Estimates for ideal, clean interfaces

Compound; Functional; Remark; Work of separation [J/m²]
Fm-3m Al(110) on Cmmm Ta5B6(010); ML-predicted r2SCAN+rVV10; -; 3.24
Fm-3m ZrN(100) on I222 Ag2BaSnSe4(001); ML-predicted r2SCAN+rVV10; this method failed a lab check: work of separation; 1.17
Mg(10-10) on Ta3N5(001); ML-predicted r2SCAN+rVV10; this method failed a lab check: work of separation; 1.96
Sr2TiO4(001) on tetragonal ZrO2(001); ML-predicted r2SCAN+rVV10; -; 1.04
TiIr3(110) on PbO(100); ML-predicted r2SCAN+rVV10; this method failed a lab check: work of separation; 1.34
ScB2(10-11) on Nd(0001); ML-predicted r2SCAN+rVV10; -; 2.47
TmTl(111) on Ca4P2O(101); ML-predicted r2SCAN+rVV10; this method failed a lab check: work of separation; 1.35
ScRh3(111) on YbPd(111); ML-predicted r2SCAN+rVV10; -; 2.96